Formula & Space group & Functional & Widest phonon gap [cm-1] \\
\hline
Sr2MgNbO6 & I4/m & ML-r²SCAN & 117 \\
Pd2Sb2O7 & Pm & ML-r²SCAN+U & 40 \\
InFe7 & I4/mmm & ML-r²SCAN & 1 \\
CdGe6Te7 & R3 & ML-r²SCAN+rVV10 & 5 \\
Rb11Y3Cd3Te9P4Se18 & Cmcm & ML-r²SCAN+rVV10 & 130 \\
BiMg2ZrO6 & R3 & ML-r²SCAN & 37 \\
RbPaAt6 & C2/m & ML-r²SCAN+rVV10 & 30 \\
Al3NiGaS7 & P63 & ML-r²SCAN & 21 \\
YPS3 & P21/m & ML-r²SCAN+rVV10 & 65 \\
Ba3VCuPb2F14 & P21 & ML-r²SCAN+U & 31 \\
SbCd2InTe4 & I-42m & ML-r²SCAN+rVV10 & 9 \\
Ba2Mg2As2O & C2/m & ML-r²SCAN & 104 \\
Ba3AsN & Pnma & ML-r²SCAN & 18 \\
Nb3MoPW3O16 & P-1 & ML-r²SCAN+U & 52 \\
Hf15SnO32 & P1 & ML-r²SCAN & 13 \\
NaPdGaF6 & P-31c & ML-r²SCAN & 26 \\
Li2OsF6 & P42/mnm & ML-r²SCAN & 39 \\
NiAg2MgF6 & P21/c & ML-r²SCAN & 17 \\
YCu2In & Fm-3m & ML-r²SCAN & 1 \\
Ag6ZnF12 & R-3 & ML-r²SCAN & 26 \\
La8As4Se3 & C2/m & ML-r²SCAN & 6 \\
Sc4Se3S3 & P21/m & ML-r²SCAN+rVV10 & 0 \\
SrNiP & P63/mmc & ML-r²SCAN & 58 \\
Mo4Mn & I4/m & ML-r²SCAN & 0 \\
Ga4Te3Se & P63/mmc & ML-r²SCAN & 25 \\
Y2TiMoO8 & I-4 & ML-r²SCAN & 129 \\
Li3SbS4 & Pnma & ML-r²SCAN+rVV10 & 41 \\
Hg3Te2Cl2 & I213 & ML-r²SCAN+rVV10 & 29 \\
CuCrTeO6 & Pnn2 & ML-r²SCAN & 18 \\
MgSiS3 & C2/c & ML-r²SCAN+rVV10 & 58 \\
SrHf3O4F6 & Fm-3m & ML-r²SCAN & 28 \\
W2AsO6 & P42/mnm & ML-r²SCAN & 14 \\